Estimates, from a fitted model

For each compound: ML-estimated high-frequency dielectric constant; ML-estimated polycrystalline bulk modulus [GPa]
TiH4CsN3 = 3.89 34.5
Mn(AgF4)F = 3.03 31.4
Mn2MoP2H2O9 = 3.19 71
K3Br3ClF13 = 2.25 14.8
LaBe2I3Br4 = 3.64 14.5
YbReSe2Cl15 = 3.88 11.3
LiMnCrTe3 = 11.2 37.5
Ag0.8Na0.2F = 2.87 56